A fitted model's guesses for materials that may not exist (not calculations):

ML-r2SCAN+rVV10 with HSE06 band edges run on Al(111) on Y2SiO5(−111) (X2 oxyorthosilicate structure) finished: n-SBH = 2.2 eV
ML-r2SCAN+rVV10 with HSE06 band edges run on RhSnO3F in No. 14, native O interstitial, growth conditions giving the lowest defect formation energy (remark: further charges may be stable) finished: midgap formation energy = 3.1 eV